Values estimated by a neural network for materials that may not exist

With ML-DFT-r2SCAN, we obtain for yttrium dissolved at low concentration in face-centered cubic gold a ΔH_sol (elemental solute reference) of -2.7 eV.
With ML-DFT-r2SCAN, we obtain for Sr₂CaHo₆S₁₂ in P2₁/c, no. 14 a clamped-ion permittivity ε_∞ computed with the r2SCAN functional of 5.7.
Calculations on LiRh₈Na₈Te₈ in R3̄m, no. 166 with ML-DFT-r2SCAN yield a bulk elastic modulus of 58 GPa.
With ML-r2SCAN with HSE06 band edges, we obtain for Nb on Y's site in YAlO3 in Pna21 (in the growth that favours it most) (remark: further charges may be stable) a defect formation enthalpy with the Fermi energy at midgap of 0.8 eV.